formula  space group  method  phonon-limited resistivity at 300 K [μΩ cm]
FeMn2B2  P4/mbm, no. 127  ML-PBEsol  32.5
In8CuAg4Mo3  Pmmm  ML-r²SCAN  27.7
Sn2BiBa3O9  P-3m1, no. 164  ML-r²SCAN  40.6
MoOs9W2  Cm  ML-r²SCAN  17.5
Hf2C  Fd-3m, no. 227  ML-r²SCAN  28.3
VW  Fd-3m, no. 227  ML-r²SCAN  9.5
MoTaC2  P4/mmm, no. 123  ML-r²SCAN  28.1
Sr2Dy3Pt4  P21/c  ML-r²SCAN  75